Every entry in this file is a machine-learned estimate of what the listed functional would return, not a calculated or measured result. Some random noise has been added.

With exchange and correlation described by ML-predicted HSE06, the binding energy (cost of moving the two defects far apart, all species neutral) for the nearest-neighbour configuration of F on the O sublattice and the Pd-on-Ti substitution in TiO2 (I41/amd) is 3.5 eV.
Note on the 1NN complex of a single C interstitial with the H_O substitutional defect in quartz-type GeO2: pair binding energy (energy of the isolated neutral defects minus that of the neutral pair) with ML-predicted HSE06 is 2.2 eV.
We consider a pair of adjacent defects in ZnO (P63mc) comprising substitutional In on the Zn site and Pt at an interstitial site, for which the ML-predicted HSE06 defect binding energy (pair and separate parts all uncharged, positive means bound) is 1.1 eV.
Here the binding energy (separated minus paired, all defects neutral) for the Fe_In substitutional defect as a nearest neighbour of one Sb atom in place of a host P atom in InP (F-43m) is given by ML-predicted HSE06 as 0.42 eV.
We consider the first-neighbour pair formed by Si substituting for S and P on the S sublattice in bulk 2H-MoS2, for which the ML-predicted HSE06 neutral-pair binding energy is 0.36 eV.
For the pair binding energy (energy of the isolated neutral defects minus that of the neutral pair) for rutile GeO2 with substitutional S on the O site sitting right next to Sr at a site normally held by Ge, the ML-predicted HSE06 value is 1.0 eV.
This section concerns the 1NN complex of the B_i defect with substitutional S on the As site in BAs (F-43m), whose binding energy (energy released when two neutral defects form a neutral pair) in ML-predicted HSE06 is 1.9 eV.
